Wherever a method is named below, the value is a machine-learned estimate of what it would give, not a calculation or measurement. Some random noise has been added.

Surrogate HSE06 | the first-neighbour pair formed by interstitial C and Ta on a host lattice site in Si (remark: all defects neutral) | defect-pair binding energy | 3.0 eV
Modelling a pair of adjacent defects in germanium comprising Y on a host lattice site and a single Fe interstitial with surrogate HSE06, one finds that the neutral binding energy (referenced to the two isolated neutral defects, positive if pairing is favoured) is 1.71 eV.
Method: surrogate HSE06; property: binding energy; structure: a complex of one P atom in place of a host Ge atom and Be substituting for Ge at nearest-neighbour separation in SiGe (remark: all defects neutral); value: 1.4 eV.
As for the Zn interstitial attached to a single SeV defect in germanium, the interstitial binding energy (relative to the existing neutral cluster and a distant neutral interstitial, positive if bound) with surrogate HSE06 comes out at 4.22 eV.
The surrogate HSE06 functional places the binding energy (neutral pair relative to its separate neutral parts, positive if bound) for Ni at an interstitial site and a substitutional Ru atom on neighbouring sites in Si at about 1.02 eV.
What does surrogate HSE06 give for the complex binding energy (sum of the two neutral formation energies minus that of the neutral pair) of the 1NN complex of substitutional Mg on the Si site with substitutional Mn on the Si site in SiGe, ordered as zinc blende (the real alloy is random)? 0.5 eV.
The short answer is that the surrogate HSE06 binding energy (drop in energy from two distant neutral defects to one neutral pair) for the H_Si substitutional defect adjacent to the Ag interstitial in SiGe is about 2.89 eV.
If surrogate HSE06 is used for Cd on the Ge sublattice paired with one Sr atom in place of a host Ge atom at nearest-neighbour distance in Ge (Fd-3m), the resulting neutral binding energy (referenced to the two isolated neutral defects, positive if pairing is favoured) is about 1.4 eV.
For the nearest-neighbour configuration of Hf substituting for Si and a substitutional Sr atom in Si (remark: all defects neutral), surrogate HSE06 gives the defect-pair binding energy as about 2.51 eV.
Q: What is the surrogate HSE06 trap binding energy (last interstitial only, all species neutral, positive if trapped) for the Hf interstitial added to a vacancy whose nearest neighbours include four In in silicon? A: 1.4 eV.
With the surrogate HSE06 functional, the pair binding energy (energy of the isolated neutral defects minus that of the neutral pair) for Re occupying one Si site and a single Al interstitial on neighbouring sites in SiGe, ordered as zinc blende (the real alloy is random) works out to 2.4 eV.
What does surrogate HSE06 give for the attachment energy (one extra neutral interstitial joining a neutral cluster, positive if bound) of interstitial Ta added to a dopant-vacancy complex of composition Mg4V in germanium? 2.4 eV.
For Si (Fd-3m) with a single Ni atom replacing Si sitting right next to a single Sn atom replacing Si, we find the surrogate HSE06 association energy (energy released on pairing, with all species neutral) to be 0.67 eV.
This section concerns a single vanadium atom replacing Si next to interstitial Zn in SiGe, ordered as zinc blende (the real alloy is random), whose neutral-pair binding energy in surrogate HSE06 is about 2.79 eV.
As for H occupying one Ge site and Ti on the Ge sublattice side by side in Ge (remark: all defects neutral), the pair binding energy with surrogate HSE06 comes out at 2.2 eV.
For a complex of Sc occupying one Ge site and substitutional Ba on the Si site at nearest-neighbour separation in SiGe (F-43m), we find the surrogate HSE06 complex binding energy (sum of the two neutral formation energies minus that of the neutral pair) to be about 2.64 eV.
